# Properties predicted by machine learning for possibly hypothetical materials (not simulated directly)

Q: What does ML-r2SCAN+rVV10 give for C21H10BrClMnNO4 (P-1, no. 2)?
A: The predicted band-gap energy is 1.95 eV.

Task: estimate the ML-r2SCAN meta-GGA result for Rh2Sc3Ge3 (Cmcm, no. 63).
Answer: predicted band-gap energy 0.00 eV

Q: What does ML-r2SCAN meta-GGA give for Ni4Sr5Cl (R-3m, no. 166)?
A: The predicted band-gap energy is 0.00 eV.

Q: What does ML-r2SCANh give for Sr2Zn3As2O14Te2 (P2_1/c, no. 14)?
A: The predicted band-gap energy is 4.91 eV.